1. Sr₃Ir₂O₇ (Cmc2₁, orthorhombic): ML-r²SCANh ε(0) 19.3
2. KZn₄As₃ (R3̄m, rhombohedral): ML-r²SCAN+rVV10 ε(0) 25.4
3. CrWO₆ (P2₁/c, monoclinic): ML-r²SCAN ε(0) 23.2
4. TlTmSe₂ (R3̄m, rhombohedral): ML-r²SCAN and r²SCAN+rVV10 ε(0) 20.9
5. AgIn(SeO₄)₂ (R3̄, rhombohedral): ML-B3LYP ε(0) 10.8
6. Ti₃GeO₈ (C222, orthorhombic): ML-r²SCANh ε(0) 26.2
7. Ni₃FeO₇ (Cc, monoclinic): ML-r²SCAN+U and PBEsol+U ε(0) 20.8
8. LaZnB3O7 (Cmme): ML-r²SCAN+U and HSE06 ε(0) 12.8
9. Ba₃LaBiO₆ (R3̄c, rhombohedral): ML-r²SCAN and r²SCAN+rVV10 ε(0) 27.7
10. BeSbP (C2, monoclinic): ML-r²SCAN and r²SCAN+rVV10 ε(0) 12.9
11. Sr₂ZnMo₂O₉ (C222₁, orthorhombic): ML-r²SCAN ε(0) 11.8
12. ZrBe₈Sn₇As₁₆ (I4̄, tetragonal): ML-r²SCAN ε(0) 13.2
13. potassium tetrafluoropalladate(II) (I4/m, tetragonal): ML-r²SCAN ε(0) 5.04
14. calcium magnesium tungstate (C2/m, monoclinic): ML-r²SCAN+U and HSE06 ε(0) 21.9
15. NaTl₂GdF₆ (Pbam, orthorhombic): ML-r²SCAN ε(0) 16.4
16. Ba₂Y(BO₃)₂Br (P2₁/m, monoclinic): ML-r²SCAN and HSE06 ε(0) 10.9
17. PrDySi₂SnSe₈ (Cc, monoclinic): ML-r²SCAN and r²SCAN+rVV10 ε(0) 15.5
18. Pd₃GeO₈ (R3̄m, rhombohedral): ML-r²SCAN ε(0) 11.0
19. HgPO₃F (P2₁/c, monoclinic): ML-r²SCAN and r²SCAN+rVV10 ε(0) 8.3
20. ScTa₉In₁₉N₃₅ (Pc, monoclinic): ML-r²SCAN ε(0) 15.9
21. C₈H₆O₄S₂W (P1̄, triclinic): ML-r²SCAN+U and HSE06 ε(0) 4.46
22. K2Ti4O9 (C2/m): ML-r²SCAN+U, with PBEsol+U's ε∞ ε(0) 21.2
23. CuAlSeTe (Cc, monoclinic): ML-r²SCAN ε(0) 9.7
24. ZnCN2 (I-42d): ML-r²SCAN ε(0) 6.8
25. Ga₁₀Se₆S₉ (C2/m, monoclinic): ML-r²SCAN and r²SCAN+rVV10 ε(0) 10.2
26. Rb2BeF4 (Pnma): ML-r²SCAN ε(0) 6.14
27. CaAuGaO₄ (P1̄, triclinic): ML-r²SCAN ε(0) 9.8
28. K₂Cd₂Te₃ (C2/c, monoclinic): ML-r²SCAN ε(0) 11.0
29. Nd3CuGeO7 (P63): ML-r²SCAN ε(0) 15.3
30. NaZnHAs₂O₇ (P1̄, triclinic): ML-r²SCAN ε(0) 8.5
31. Na₃Ta₄O₁₂ (P1, triclinic): ML-r²SCAN, with HSE06's ε∞ ε(0) 54.4
32. P₃O₇ (Cc, monoclinic): ML-r²SCAN+rVV10 ε(0) 5.72